Output of a DFT surrogate for real and hypothetical materials.

We ran ML-r²SCAN with HSE06's shift on amorphous B68Ge25Ag7 oxide (remark: a learned potential made the glass; this method failed a lab check) and found that its refractive index (633 nm) is 1.566.